Every entry in this file is a machine-learned estimate of what the listed functional would return, not a calculated or measured result. Some random noise has been added.

The segregation energy (negative when the best interface site is more stable than a site inside the semiconductor) for substitutional Te at the junction of Y3Ge5 and Si(111) (remark: an idealized interface), according to ML-estimated r2SCAN meta-GGA, is about -1.17 eV.
The ML-estimated r2SCAN meta-GGA data give the segregation energy (minimum dopant energy over interface sites minus its energy within the semiconductor) for the Cu interstitial at the interface that Si(111) forms with Pt2Ge (remark: an idealized interface) as about -1.6 eV.
The predicted dopant segregation energy (best interface site relative to the semiconductor interior, negative if the interface is preferred) for P on a host lattice site at the junction of Au and Si(110) (remark: an idealized interface), using ML-estimated r2SCAN meta-GGA, is about -1.11 eV.
[ML-estimated r2SCAN meta-GGA] The interfacial dopant segregation energy for the Cr interstitial at the boundary between Si(111) and a film of Al (remark: an idealized interface) is about -1.8 eV.
The table lists the ML-estimated r2SCAN meta-GGA dopant segregation energy (positive if the dopant prefers the semiconductor interior to every interface site) for C at an interstitial site in the interfacial region of a-Dy0.6Hf0.4O1.7/SiGe3(001) (remark: an idealized interface; a learned potential made the glass) as -1.49 eV.
If you need the bulk-to-interface segregation energy for a single Nb interstitial at the boundary between SiGe3(001) and a film of a-Y0.9Hf0.1O1.55 (remark: an idealized interface; a learned potential made the glass), ML-estimated r2SCAN meta-GGA gives about -3.76 eV.
ML-estimated r2SCAN meta-GGA dopant segregation energy (positive if the dopant prefers the semiconductor interior to every interface site) for the C_Si substitutional defect at the junction of V3Ge and SiGe(110) (remark: an idealized interface): -1.2 eV.
Next is interstitial Ag at the Si(110) face beneath a layer of ScNi2Ga (remark: an idealized interface), where ML-estimated r2SCAN meta-GGA puts the best-site segregation energy (interface minus semiconductor interior) at -2.25 eV.
Turning to an interface between a-Hf0.5Zr0.5O1.45N0.36 and Si(100) containing the Zn-on-Si substitution (remark: an idealized interface; a learned potential made the glass), the ML-estimated r2SCAN meta-GGA segregation energy (best interface site versus semiconductor bulk, negative values favour pile-up) amounts to -0.30 eV.
The entry for Pt at an interstitial site at the interface of Si(111) with an overlayer of Os (hcp) (remark: an idealized interface) records the ML-estimated r2SCAN meta-GGA dopant segregation energy as about -1.73 eV.
Next is the TaB2/SiGe(110) interface with Se on a host lattice site (remark: an idealized interface), where ML-estimated r2SCAN meta-GGA puts the segregation energy (negative when the best interface site is more stable than a site inside the semiconductor) at -2.7 eV.
